Estimates, from a fitted model

# ML-estimated high-frequency dielectric constant
Zn0.83Fe0.17S = 5.6
F16 Rb4 S3 = 2.04
Mg3 S13 Zn10 = 4.76
PbS2 (P42/mnm) = 11.0
osmium tribromide = 6.8
Li0.98Rb0.02I = 3.67
K0.4Ag0.6F = 2.47
lead monoiodide = 8.6